Estimates, from a fitted model

# ML-estimated Vickers hardness H_V [GPa]; ML-estimated highest phonon frequency ω_max [wavenumbers]; ML-estimated coefficient of thermal conductivity [W/(m K)]
CoCrFeS = 5.0 390 3.8
ZnMo$_{0.02}$Au$_{0.98}$ = 1.96 155 50
AlClCr = 2.96 378 5.2
GeTa$_2$ [I4/mcm] = 10.4 281 14
Ge$_{41}$Rh$_8$ = 5.0 272 11
Gd$_{2.98}$Nd$_{0.02}$Sc$_{1.994}$Cr$_{0.006}$Ga$_3$O$_{12}$ = 11.7 742 3.7
Ho2.985Nd0.015Sc1.994Cr0.006Ga3O12 = 12.4 752 4.6
Au8GeS6 = 1.36 408 0.72